Surrogate-model predictions

Calculations on a pair made of a substitutional arsenic atom and a substitutional palladium atom in diamond cubic elemental silicon [Fd-3m] with surrogate HSE06 (remark: shallow levels aren't counted) yield a (+1/0) donor level above the valence band of 0.55 eV.
Calculations on Si migration by the vacancy mechanism in GaAs [F-43m] (zinc-blende, on As's site, paired with a vacancy of As, charge -2) with ML-predicted HSE06 yield a migration barrier of 2.74 eV.
Calculations on a pair made of sulfur incorporated on the oxygen sublattice and the indium vacancy in c-diindium trioxide with surrogate HSE06 yield a binding energy for Fermi level at the conduction band minimum (positive = bound) of 2.1 eV.
Calculations on Se on O's site next to interstitial N in MgO [Fm-3m] with estimated HSE06 (remark: shallow levels aren't counted) yield a (+1/0) donor level above the valence band of 2.76 eV.
Calculations on a pair made of lithium incorporated on the aluminum sublattice and the oxygen vacancy in sapphire (aluminum(III) oxide) with ML-predicted HSE06 yield a binding energy for Fermi level at the valence band maximum (positive = bound) of 0.24 eV.
With ML-estimated HSE06, we obtain for a pair made of hafnium incorporated on the gallium sublattice and molybdenum incorporated on the gallium sublattice in beta-gallium sesquioxide [C2/m] a binding energy for Hf_Ga[+1] + Mo_Ga[+2] -> (Hf_Ga-Mo_Ga)[+3] (positive = bound) of -0.69 eV.
With ML-estimated r²SCAN, we obtain for tantalum hopping between interstitial positions in rhombohedral lanthanum aluminium oxide [R-3c] (+2 charge state) a migration barrier of 2.01 eV.
With surrogate HSE06, we obtain for a pair made of interstitial gallium and an interstitial hydrogen atom in hexagonal gallium mononitride (remark: shallow levels aren't counted) a (+2/0) transition level above the valence band of 2.55 eV.
With surrogate HSE06, we obtain for a pair made of lithium incorporated on the germanium sublattice and niobium incorporated on the germanium sublattice in α-quartz germanium(IV) oxide (remark: shallow levels aren't counted) a (+1/0) donor level below the conduction band of 4.41 eV.
With ML-estimated HSE06, we obtain for a pair made of titanium incorporated on the aluminum sublattice and an interstitial iron atom in 2H-aluminium nitride a binding energy for Ti_Al[+1] + Fe_i[0] -> (Ti_Al-Fe_i)[+1] (positive = bound) of 0.58 eV.
With estimated HSE06, we obtain for a pair made of scandium incorporated on the silicon sublattice and an interstitial sodium atom in alpha-quartz silicon(IV) oxide [P3221] a binding energy for neutral defects (positive = bound) of 7.32 eV.
With ML-HSE06, we obtain for a pair made of gold incorporated on the germanium sublattice and an interstitial carbon atom in zincblende Si0.5Ge0.5 [F-43m] (long-range-ordered alloy) a binding energy for neutral defects (positive = bound) of 1.23 eV.
With estimated HSE06, we obtain for a pair made of aluminum incorporated on the zinc sublattice and lanthanum incorporated on the zinc sublattice in B4 zinc monoxide a binding energy for Fermi level in the middle of the gap (positive = bound) of -0.38 eV.
With ML-HSE06, we obtain for As on W's site next to In on W's site in 2H-WSe2 [P63/mmc] (remark: shallow levels aren't counted) a (-2/-3) triple acceptor level above the valence band of 1.14 eV.
Calculations on a pair made of lutetium incorporated on the aluminum sublattice and nickel incorporated on the aluminum sublattice in cubic aluminium arsenide with ML-predicted HSE06 yield a binding energy for Lu_Al[0] + Ni_Al[-1] -> (Lu_Al-Ni_Al)[-1] (positive = bound) of 0.05 eV.
With ML-predicted HSE06, we obtain for a pair made of chlorine incorporated on the silicon sublattice and indium incorporated on the carbon sublattice in 4H-carborundum (remark: shallow levels aren't counted) a (0/-1) acceptor level above the valence band of 2.56 eV.